Estimated by a model fitted to DFT

hexagonal Re(10-11)/cubic CoSi2(111) interface by estimated r2SCAN+rVV10 → interfacial work of separation 4.7 J/m^2
Pm-3m ZrRh3(100) on I-4 Ti3Ge(110) by estimated r2SCAN+rVV10 → interfacial work of separation 4.7 J/m^2
trigonal CaI2(0001)/rhombohedral RbLuS2(10-14) interface by estimated r2SCAN+rVV10 → interfacial work of separation 0.2 J/m^2
cubic ZrC(100)/monoclinic CoGe(110) interface by estimated r2SCAN+rVV10 → interfacial work of separation 2.5 J/m^2
Cmce FeSi2(010) on P4/nmm SmSF(001) by estimated r2SCAN+rVV10 → interfacial work of separation 0.9 J/m^2
Pm-3m BaMoO3(100) on I41/amd ScPO4(110) by estimated r2SCAN+rVV10 (remark: this method failed a lab check: work of separation) → interfacial work of separation 1 J/m^2
hexagonal InN(0001)A/rhombohedral Ca2PI(0001) interface by estimated r2SCAN+rVV10 → interfacial work of separation 0.6 J/m^2
P4/mbm Ta3B2(110) on I4/mcm TiSb2(101) by estimated r2SCAN+rVV10 → interfacial work of separation 3.5 J/m^2
tetragonal TaP(001)/orthorhombic Pd7Se4(110) interface by estimated r2SCAN+rVV10 → interfacial work of separation 4.1 J/m^2
P4/nmm PbClF(001) on F-43m CdS(110) by estimated r2SCAN+rVV10 → interfacial work of separation 0.4 J/m^2
Ni(001)/HfO2(100) (polar orthorhombic hafnia type) interface by estimated r2SCAN+rVV10 (remark: this method failed a lab check: a work of adhesion's change between two substrates) → interfacial work of separation 1.8 J/m^2
cubic DyH2(111)/hexagonal Na3P(0001) interface by estimated r2SCAN+rVV10 (remark: this method failed a lab check: work of separation) → interfacial work of separation 0.6 J/m^2
C2/c V2Se9(110) on Pnnm FeSe2(101) by estimated r2SCAN+rVV10 → interfacial work of separation 0.8 J/m^2
Mg(0001)/B-terminated CuAl2-type W2B(001) interface by estimated r2SCAN+rVV10 (remark: this method has passed no lab check, and failed one on pairs that react) → interfacial work of separation 2.4 J/m^2
P63/mmc Pt2B(10-10) on P-6m2 WN(10-10) by estimated r2SCAN+rVV10 → interfacial work of separation 1.8 J/m^2
Cmcm YSi(111) on P63/mmc WS2(0001) by estimated r2SCAN+rVV10 (remark: this method failed a lab check: work of separation) → interfacial work of separation 0.6 J/m^2